This document contains no calculations or measurements, only machine-learned estimates of what each named method would give. Some random noise has been added.

The estimated HSE06 data give the association energy (energy released on pairing, with all species neutral) for Sr substituting for Ge and a single Pd atom replacing Ge side by side in SiGe as 1.13 eV.
For the relaxed work of separation (cost per unit area of detaching the film, with the impurity on the more favourable face) for the TiN(001)/ζ-Fe2N-type Mo2C(111) boundary decorated with H at a coverage of 1/4 ML (remark: this method has passed no lab check, and failed one on pairs that react), the estimated r2SCAN+rVV10 value is 1.96 J/m².
What does estimated r2SCAN give for the best-site segregation energy of an interstitial Pt atom at the interface between Ir and Si(110) (remark: an idealized interface)? -1.55 eV.
The pair dissociation energy (energy needed to split the neutral pair into isolated neutral defects) for a complex of an extra O atom between lattice sites and an extra Co atom between lattice sites at nearest-neighbour separation in CeO2 (Fm-3m), according to estimated HSE06, is 1.1 eV.
Estimated HSE06 | the vacancy-centred BeV cluster in Ge after capturing the Mn interstitial | trapping energy (energy released when the neutral cluster binds one more neutral interstitial) | about 3.30 eV
Here the pair binding energy (energy of the isolated neutral defects minus that of the neutral pair) for a single C atom replacing O and the La_Ti substitutional defect in adjacent positions in the rutile TiO2 lattice is given by estimated HSE06 as about 2.2 eV.
With estimated HSE06, the defect-defect binding energy for the nearest-neighbour configuration of one Ru atom in an interstitial position and Sc at a site normally held by Hf in monoclinic HfO2 (remark: all defects neutral) is about 4.9 eV.
For Fe on the Mg sublattice next to Re substituting for Mg in MgO (Fm-3m), the defect binding energy (pair and separate parts all uncharged, positive means bound) expected from estimated HSE06 is 1.26 eV.
Going by estimated HSE06, the defect binding energy (pair and separate parts all uncharged, positive means bound) for a pair of adjacent defects in ZnO comprising C at an interstitial site and As substituting for Zn should be 1.8 eV.
In this work, the separation energy per unit area (after relaxation, impurity kept on the side that minimizes the energy) for Zn(0001) deposited over 0.57 ML of H on NbB(111) (CrB structure) (remark: this method has passed no lab check, and failed one on pairs that react) at the estimated r2SCAN+rVV10 level is about 1.32 J/m2.
For a system consisting of an interface holding O impurities at 2.4e14 cm⁻² between Ag(111) and ζ-Fe2N-type W2C(101) (remark: not checked against measurements), the estimated r2SCAN interfacial work of separation (both surfaces relaxed, impurity retained by the one that binds it more strongly) is 1.16 J/m2.
We report the estimated r2SCAN segregation energy for an extra Ag atom between lattice sites at an interface site in the ErAs/Si(001) stack (remark: an idealized interface) as -3.2 eV.
For a layer of CuPd(110) on a substrate of rutile-type IrO2(100) with 5.9e14 atoms/cm² of O sandwiched between them (remark: not checked against measurements), the work of separation (relaxed, with the impurity staying on whichever surface gives the lower energy) expected from estimated r2SCAN is 1.5 J/m².
Going by estimated HSE06, the binding energy (neutral pair relative to its separate neutral parts, positive if bound) for the Zn interstitial and C at a site normally held by O in adjacent positions in the rutile SnO2 lattice should be 2.2 eV.
We consider an interface between HfNi2Si2 (relaxed from COD 1539240) and Si(111) containing an extra Ni atom between lattice sites (remark: an idealized interface), for which the estimated r2SCAN interfacial segregation energy is -1.6 eV.
Within estimated r2SCAN, the film-substrate work of separation (including relaxation, with the impurity remaining on the surface where it is more stable) for caesium chloride-type RuSi(110) covered first with Si at 9.1 atoms per nm² and then with Pb(001) (remark: not checked against measurements) comes to 0.7 J/m².
Going by estimated HSE06, the association energy (energy released on pairing, with all species neutral) for the nearest-neighbour configuration of a single Ti interstitial and Na occupying one C site in diamond should be about 8.44 eV.
The segregation energy (minimum dopant energy over interface sites minus its energy within the semiconductor) for an interface between RhSi (FeSi type) and Si(001) containing Ga substituting for Si (remark: an idealized interface), according to estimated r2SCAN, is about -0.6 eV.
